Pnnm RuSb$_2$(010) covered by P6$_3$cm YInO$_3$(10-10)
functional: ML-r2SCAN+rVV10 with HSE06 band edges
valence offset (film less substrate): -2.4 eV